Estimated by a model fitted to DFT

- silicon carbide (SiC) (F-43m), N interstitial migration, 3C, q = -1: surrogate HSE06 migration barrier 2.3 eV
- gallium phosphide (GaP), vacancy-assisted diffusion of substitutional F on P sites, q = -1: surrogate r2SCAN migration barrier 2.58 eV
- aluminum nitride (AlN), Br interstitial migration, q = +3: surrogate r2SCAN migration barrier 1.97 eV
- gallium nitride (GaN), Nb interstitial migration, q = +2: ML-estimated r2SCAN migration barrier 1.79 eV
- aluminum arsenide (AlAs), Sn interstitial migration, q = 0: ML-estimated r2SCAN migration barrier 1.08 eV
- titanium dioxide (TiO2) (I41/amd), vacancy-assisted diffusion of substitutional Be on Ti sites, anatase, q = -6: estimated r2SCAN migration barrier 1.91 eV
- beryllium oxide (BeO) (P63mc), Ga interstitial migration, wurtzite, q = +1: ML-estimated r2SCAN migration barrier 0.93 eV
- disilicon dinitride oxide (Si2N2O) (Cmc21), C interstitial migration, orthorhombic, q = 0: surrogate r2SCAN migration barrier 1.65 eV
- GaSb (F-43m), Cd migration by the vacancy mechanism, zinc-blende, on Ga's site, paired with a vacancy of Ga, charge +2: estimated r2SCAN migration barrier 1.59 eV
- Al2O3 (C2/m), P migration by the vacancy mechanism, θ-phase, on O's site, paired with a vacancy of O, charge +1: ML-predicted r2SCAN migration barrier 2.7 eV
- zinc selenide (ZnSe), vacancy-assisted diffusion of substitutional Si on Zn sites, q = 0: ML-estimated HSE06 migration barrier 2.02 eV
- Cu2O (Pn-3m), Fe migration by the interstitial mechanism, cuprite, charge +1: ML-estimated r2SCAN migration barrier 0.45 eV
- Y3Al5O12 (Ia-3d), vanadium migration by the interstitial mechanism, garnet, charge +1: surrogate HSE06 migration barrier 0.95 eV
- zinc oxide (ZnO), vacancy-assisted diffusion of substitutional Fe on Zn sites, q = -1: ML-predicted r2SCAN migration barrier 1.08 eV
- nickel monosilicide (NiSi) (Pnma), vacancy-assisted diffusion of substitutional Y on Ni sites, orthorhombic: surrogate r2SCAN migration barrier 2.63 eV
- lanthanum oxide (La2O3) (P-3m1), Te interstitial migration, hexagonal, q = -2: surrogate HSE06 migration barrier 1.03 eV
- yttrium oxide (Y2O3) (Ia-3), Ar interstitial migration, bixbyite, q = 0: ML-estimated r2SCAN migration barrier 1.26 eV
- tungsten diselenide (WSe2) (P63/mmc), Ti interstitial migration, bulk 2H, q = +1: ML-r2SCAN migration barrier 1.64 eV
- zirconium silicate (ZrSiO4) (I41/amd), Zn interstitial migration, zircon-type, q = 0: ML-predicted r2SCAN migration barrier 0.33 eV
- titanium disilicide (TiSi2) (Fddd), vacancy-assisted diffusion of substitutional Be on Ti sites, C54: ML-r2SCAN migration barrier 3.45 eV
- yttrium oxyfluoride (YOF) (R-3m), Pd interstitial migration, rhombohedral, q = +2: ML-r2SCAN migration barrier 2.05 eV